Estimates, from a fitted model

For each compound: ML-estimated volume per atom [Å³]; ML-estimated formation enthalpy [eV/atom]
Th3In3Ru2, 24.1, -0.55
Sr2ScPaO6, 14.55, -3.7
U3.68Au0.32As3, 23.1, -1.0
CH2O8P2U (Pna2_1, No. 33), 13.27, -2.3
Cs3NpBr4O2, 34.4, -2.3
USiTe, 24.3, -0.77
YbU4P5Se4, 21.4, -1.3
ThPb2, 29.1, -0.41
PoGa, 31.8, -0.34
PuGe3, 19.02, -0.48
Rb4U3Mo3O20, 17.98, -2.6
K4Np2SbO4F9, 17.16, -3.1
K3NpCl4O2, 25.6, -2.4
Tb3U6Sb3N8, 18.24, -1.5
CsUHfTe5, 35.0, -1.1
GdTh4Te5O4, 22.9, -2.7